ML-r2SCAN on a learned potential's paths gives Ge migration by the interstitial mechanism in CaGe (space group Cmcm) (path: the easiest) a migration barrier of 0.45 eV.

ML-r2SCAN with HSE06 band edges predicts that a Cu atom occupying a Mg lattice site (Cu_{Mg}) in orthorhombic Mg2TiO4 (space group Pnma) (in the growth limit that most favours this defect) (remark: further charges may be stable) has a formation energy (EF = Eg/2) of 0.59 eV.

ML-r2SCAN+rVV10 gives monoclinic Zn9Te2Se5S2 (space group C2) a bulk elastic modulus of 65 GPa.

ML-r²SCAN predicts that orthorhombic ordered Mg2.5Zn0.5N2 (space group Pmmn) has a modulus of elasticity in shear of 67 GPa.

ML-r²SCAN gives the Si_Na + Na_Si antisite pair in orthorhombic Na4SiSe4 (space group Pnma) (charge: 0) a formation energy of a close antisite pair of 2.52 eV.

ML-r2SCAN+rVV10 gives monoclinic Bi2ZnZrO6 (space group Pc) an estimated Eg of 3.03 eV.

ML-r2SCAN with HSE06 band edges gives a PtPb4 contact on CdSe(000-1) (remark: this method failed a lab check) an Ec − EF at the interface of 0.13 eV.

ML-r²SCAN predicts that amorphous Ta0.85Ge0.15O2.425 (remark: a learned potential made the glass) has a DC dielectric constant of 16.6.